Approximate values from a learned model for materials that may not exist (not simulated directly)

With ML-r²SCAN+rVV10 with HSE06 band edges, we obtain for Sc2Si2O7 (110) on Rb2Se (111) a valence band offset of Sc2Si2O7 with respect to Rb2Se of -3.26 eV. Calculations on F-43m SiC(110) on P-3m1 Pr2O3(01-11) with ML-r²SCAN+rVV10 with HSE06 band edges (remark: 4f levels left out) yield a valence band offset of SiC with respect to Pr2O3 of 1.65 eV. Calculations on AlAs (111)A on La2O2Se (0001) with ML-r²SCAN+rVV10 with HSE06 band edges yield a valence band offset of AlAs with respect to La2O2Se of 1.43 eV. Calculations on PbTe (100) on V2Se9 (110) with ML-r²SCAN+rVV10 with HSE06 band edges yield a valence band offset of PbTe with respect to V2Se9 of 0.64 eV. With ML-r²SCAN+rVV10 with HSE06 band edges, we obtain for P63mc MgTe(11-20) on F-43m ScPdSb(100) a valence band offset of MgTe with respect to ScPdSb of -2.15 eV. With ML-r²SCAN+rVV10 with HSE06 band edges, we obtain for Cu2GeSe3 (010) on LaBO3 (101) a valence band offset of Cu2GeSe3 with respect to LaBO3 of 2.96 eV. With ML-r²SCAN+rVV10 with HSE06 band edges, we obtain for Cu2CdSiTe4 (001) on MoSe2 (0001), lattice match 2 a valence band offset of Cu2CdSiTe4 with respect to MoSe2 of 0.75 eV. With ML-r²SCAN+rVV10 with HSE06 band edges, we obtain for HgI2 (001) on Pb2ZrTiO6 (110) [perovskite (100)] a valence band offset of HgI2 with respect to Pb2ZrTiO6 of -0.65 eV. Calculations on BaF2 (111) on Zn2SnO4 (100) [spinel (110)], lattice match 2 with ML-r²SCAN+rVV10 with HSE06 band edges yield a valence band offset of BaF2 with respect to Zn2SnO4 of -3.02 eV. Calculations on BaGeF6 (01-12) on InGaO3 (0001) with ML-r²SCAN+rVV10 with HSE06 band edges yield a valence band offset of BaGeF6 with respect to InGaO3 of -2.88 eV. Calculations on LaOS (110) on Tl2PtCl6 (111) with ML-r²SCAN+rVV10 with HSE06 band edges yield a valence band offset of LaOS with respect to Tl2PtCl6 of 2.17 eV. With ML-r²SCAN+rVV10 with HSE06 band edges, we obtain for MgSiN2 (100) on SrMg2Sb2 (0001) a valence band offset of MgSiN2 with respect to SrMg2Sb2 of -1.96 eV.